Please note that all values here are machine-learned estimates of the indicated method's results, not actual calculations or measurements. Some random noise has been added.

In this work, the binding energy (positive if they attract) (between neutral defects) for a vacancy of O next to interstitial C in rhombohedral LaAlO3 (R-3c) at the estimated HSE06 hybrid DFT level is 6.2 eV.
Our estimated HSE06 hybrid DFT estimate of the pair binding energy (neutral pair from neutral constituents, > 0 is attractive) for hydrogen substituting for carbon neighboring arsenic substituting for carbon (HC–AsC) in 4H-SiC (P6_3mc, #186) is 3.1 eV.
We consider interstitial Pt paired with a Cl atom occupying a Te lattice site in zinc-blende ZnTe, for which the estimated HSE06 hybrid DFT binding energy E$_b$ (positive = bound) for neutral pair from neutral constituents is 0.80 eV.
In estimated HSE06 hybrid DFT, the pair binding energy (neutral pair from neutral constituents, positive means attraction) associated with a vacancy of N next to Cu on N's site in Si2N2O (Cmc21) is about 1.9 eV.
For a pair made of a bismuth-for-arsenic substitution and a gallium monovacancy (BiAs–VGa) in CuAu-type In$_{0.5}$Ga$_{0.5}$As (chemically ordered alloy), the estimated HSE06 hybrid DFT complex binding energy for neutral pair from neutral constituents (isolated defects minus complex) is 0.94 eV.
Here the binding energy (energy released on pairing) for neutral defects for Nb on Zn's site next to interstitial Hf in ZnTe (F-43m) is given by estimated HSE06 hybrid DFT as 1.5 eV.
Density functional theory with estimated HSE06 hybrid DFT puts the Eb (energy cost of separating the pair) for neutral pair from neutral constituents for a defect pair of interstitial Cu and substitutional Si on the N site in c-BN at 3.28 eV.
Estimated HSE06 hybrid DFT association energy (energy cost of separating the pair) for neutral pair from neutral constituents for the complex formed by a beryllium-on-magnesium substitution and silver in an interstitial position in B1 MgO: 3.8 eV.
Estimated HSE06 hybrid DFT complex binding energy for neutral defects (energy cost of separating the pair) for the Al(Ce)–Ni(Ce) complex in ceria (CeO₂) (Fm-3m, #225): 0.7 eV.
Density functional theory with estimated HSE06 hybrid DFT puts the complex binding energy (energy cost of separating the pair) for neutral pair from neutral constituents for a nearest-neighbor Ag<sub>i</sub>–Pd<sub>i</sub> pair in θ-Al<sub>2</sub>O<sub>3</sub> (C2/m, No. 12) at -0.33 eV.
In the estimated HSE06 hybrid DFT description of a rhenium-on-indium substitution next to an interstitial niobium atom in zincblende indium(III) phosphide, the Eb (isolated defects minus complex) for neutral pair from neutral constituents is about 1.79 eV.
Next is a Se dopant on an O site adjacent to a Pd dopant on a Si site in Si2N2O (Cmc21), where estimated HSE06 hybrid DFT puts the binding energy (positive if they attract) (between neutral defects) at about 2.06 eV.
